Surrogate-model predictions

{"formula": "θ-Al2O3", "sg": "C2/m", "case": "C on Al's site next to I on O's site", "xc": "estimated hybrid DFT (HSE06)", "binding energy (positive if they attract) (between neutral defects) [eV]": 4.06}
{"formula": "hexagonal germanium dioxide", "case": "Na_Ge-V_Ge associate", "xc": "ML-hybrid DFT (HSE06)", "binding energy (positive if they attract) (Fermi level at the host's own trapped hole's level) [eV]": 3.36}
{"formula": "alpha-quartz silica", "case": "K_Si-V_Si associate", "xc": "ML-predicted hybrid DFT (HSE06)", "binding energy (positive if they attract) (K_Si(-2) + v_Si(0) → K_Si–v_Si(-2)) [eV]": 4.08}
{"formula": "B4 zinc oxide", "case": "Ag_Zn-Ba_Zn associate", "xc": "estimated hybrid DFT (HSE06)", "binding energy (positive if they attract) (Ag_Zn(0) + Ba_Zn(0) → Ag_Zn–Ba_Zn(0)) [eV]": 0.15}
{"formula": "diamond (carbon)", "case": "Na interstitial defect neighboring a vanadium interstitial defect", "xc": "surrogate hybrid DFT (HSE06)", "binding energy (positive if they attract) (Na_i(+1) + vanadium_i(+2) → Na_i–vanadium_i(+3)) [eV]": -1.23}
{"formula": "tetragonal rutile tin dioxide", "case": "Mn_Sn-N_i associate", "xc": "ML-estimated hybrid DFT (HSE06)", "binding energy (positive if they attract) (Mn_Sn(0) + N_i(+1) → Mn_Sn–N_i(+1)) [eV]": 0.79}
{"formula": "4H-silicon carbide", "sg": "P6_3mc", "case": "Hf_C-P_Si associate", "xc": "estimated hybrid DFT (HSE06)", "binding energy (positive if they attract) (Hf_C(+2) + P_Si(+1) → Hf_C–P_Si(+3)) [eV]": -0.11}
{"formula": "wurtzite aluminum nitride", "sg": "P6_3mc", "case": "As_N-Ga_Al associate", "xc": "ML-hybrid DFT (HSE06)", "binding energy (positive if they attract) (As_N(+3) + Ga_Al(0) → As_N–Ga_Al(+3)) [eV]": 0.4}
{"formula": "c-boron nitride", "case": "Ga_B-O_i associate", "xc": "surrogate hybrid DFT (HSE06)", "binding energy (positive if they attract) (Fermi level at mid-gap) [eV]": -0.02}
{"formula": "zinc telluride", "sg": "F-43m", "case": "Hf_Zn-Na_Zn associate", "xc": "surrogate hybrid DFT (HSE06)", "binding energy (positive if they attract) (Hf_Zn(0) + Na_Zn(-1) → Hf_Zn–Na_Zn(-1)) [eV]": 0.1}
{"formula": "zircon-type hafnium silicate", "case": "Ga_Si-P_Si associate", "xc": "ML-predicted hybrid DFT (HSE06)", "binding energy (positive if they attract) (Fermi level at mid-gap) [eV]": 0.33}
{"formula": "β-Si3N4", "sg": "P63/m", "case": "Be on Si's site next to interstitial C", "xc": "surrogate hybrid DFT (HSE06)", "binding energy (positive if they attract) (Fermi level at mid-gap) [eV]": 1.95}
{"formula": "baddeleyite-type hafnium oxide", "case": "Sr_Hf-K_i associate", "xc": "ML-hybrid DFT (HSE06)", "binding energy (positive if they attract) (Sr_Hf(0) + K_i(+1) → Sr_Hf–K_i(+1)) [eV]": 0.43}
{"formula": "wurtzite GaN", "sg": "P63mc", "case": "Al on Ga's site next to interstitial Cu", "xc": "ML-predicted hybrid DFT (HSE06)", "binding energy (positive if they attract) (Fermi level at the conduction band's bottom) [eV]": 0.14}
{"formula": "molybdenite (molybdenum disulfide)", "sg": "P6_3/mmc", "case": "As_Mo-V_S associate", "xc": "estimated hybrid DFT (HSE06)", "binding energy (positive if they attract) (As_Mo(-1) + v_S(0) → As_Mo–v_S(-1)) [eV]": 0.81}
{"formula": "zinc-blende ZnSe", "case": "Mg_Zn-N_Se associate", "xc": "ML-predicted hybrid DFT (HSE06)", "binding energy (positive if they attract) (Fermi level at mid-gap) [eV]": 0.4}
{"formula": "bixbyite indium oxide", "case": "I_O-Mg_In associate", "xc": "ML-predicted hybrid DFT (HSE06)", "binding energy (positive if they attract) (I_O(+3) + Mg_In(0) → I_O–Mg_In(+3)) [eV]": 1.73}
{"formula": "cubic Sc2O3", "sg": "Ia-3", "case": "Na on Sc's site next to P on Sc's site", "xc": "ML-hybrid DFT (HSE06)", "binding energy (positive if they attract) (Na_Sc(0) + P_Sc(+2) → Na_Sc–P_Sc(+2)) [eV]": 0.93}
{"formula": "anatase titanium dioxide", "sg": "I4_1/amd", "case": "H_i-Mn_i associate", "xc": "ML-hybrid DFT (HSE06)", "binding energy (positive if they attract) (H_i(+1) + Mn_i(+2) → H_i–Mn_i(+3)) [eV]": -0.06}
{"formula": "cubic yttrium oxide", "sg": "Ia-3", "case": "C_i-Cu_i associate", "xc": "ML-estimated hybrid DFT (HSE06)", "binding energy (positive if they attract) (C_i(+1) + Cu_i(+1) → C_i–Cu_i(+2)) [eV]": 0.17}
{"formula": "monoclinic zirconia", "sg": "P2_1/c", "case": "As_O-Ba_Zr associate", "xc": "surrogate hybrid DFT (HSE06)", "binding energy (positive if they attract) (between neutral defects) [eV]": 3.36}
{"formula": "CuAu-I ordered InGaAs2", "sg": "P-4m2", "case": "Lu on Ga's site next to Sn on In's site, an ordered alloy", "xc": "surrogate hybrid DFT (HSE06)", "binding energy (positive if they attract) (Lu_Ga(0) + Sn_In(+1) → Lu_Ga–Sn_In(+1)) [eV]": 0.01}
{"formula": "alpha-calcium fluoride", "case": "Y_Ca-Na_i associate", "xc": "surrogate hybrid DFT (HSE06)", "binding energy (positive if they attract) (Y_Ca(+1) + Na_i(+1) → Y_Ca–Na_i(+2)) [eV]": -0.39}
{"formula": "monoclinic gallium oxide", "case": "Br_O-N_i associate", "xc": "ML-hybrid DFT (HSE06)", "binding energy (positive if they attract) (Br_O(+1) + N_i(+1) → Br_O–N_i(+2)) [eV]": -0.82}
{"formula": "magnesium oxide", "sg": "Fm-3m", "case": "O_Mg-Sc_Mg associate", "xc": "surrogate hybrid DFT (HSE06)", "binding energy (positive if they attract) (O_Mg(-3) + Sc_Mg(+1) → O_Mg–Sc_Mg(-2)) [eV]": 2.01}
{"formula": "cuprite (cuprous oxide)", "case": "Ga_Cu-Ge_Cu associate", "xc": "surrogate hybrid DFT (HSE06)", "binding energy (positive if they attract) (Ga_Cu(0) + Ge_Cu(+1) → Ga_Cu–Ge_Cu(+1)) [eV]": 0.14}
{"formula": "c-silicon", "case": "V_Si-Ni_i associate", "xc": "ML-hybrid DFT (HSE06)", "binding energy (positive if they attract) (v_Si(+1) + Ni_i(0) → v_Si–Ni_i(+1)) [eV]": 1.3}
{"formula": "IGZO", "sg": "P2/m", "case": "Mg_In-Nb_Zn associate, ordered alloy", "xc": "ML-estimated hybrid DFT (HSE06)", "binding energy (positive if they attract) (Mg_In(-1) + Nb_Zn(+3) → Mg_In–Nb_Zn(+2)) [eV]": 0.97}
{"formula": "HfZrO4", "sg": "Pc", "case": "Ba on Hf's site next to P on O's site, an ordered alloy", "xc": "ML-estimated hybrid DFT (HSE06)", "binding energy (positive if they attract) (Ba_Hf(-2) + P_O(+3) → Ba_Hf–P_O(+1)) [eV]": 2.01}
{"formula": "hexagonal lanthanum oxide", "case": "C_O-Hf_La associate", "xc": "ML-estimated hybrid DFT (HSE06)", "binding energy (positive if they attract) (C_O(+2) + Hf_La(+1) → C_O–Hf_La(+3)) [eV]": 0.83}
{"formula": "antiferrodistortive strontium titanate", "case": "Sn_Ti-Zr_Sr associate", "xc": "ML-hybrid DFT (HSE06)", "binding energy (positive if they attract) (between neutral defects) [eV]": -0.06}
{"formula": "cubic boron arsenide", "sg": "F-43m", "case": "O replacing As neighboring a vanadium interstitial defect", "xc": "estimated hybrid DFT (HSE06)", "binding energy (positive if they attract) (Fermi level at mid-gap) [eV]": 1.31}